Machine-learning estimates, not calculations

* β-silicon nitride, V_{Si}-Cr_{i} pair: surrogate HSE06 binding energy E_b for (V_{Si}–Cr_{i})[-1] formed from V_{Si}[-2] + Cr_{i}[+1] (isolated defects minus complex) 4.96 eV